Machine-learning estimates, not calculations

ML-predicted HSE06 hybrid DFT predicts that W on the Mo site complexed with Ti on the Mo site in molybdenite (MoS2) [P63/mmc] has a pair binding energy (> 0 is attractive) for (Ti_{Mo}–W_{Mo})^{0} from Ti_{Mo}^{0} + W_{Mo}^{0} of -0.13 eV.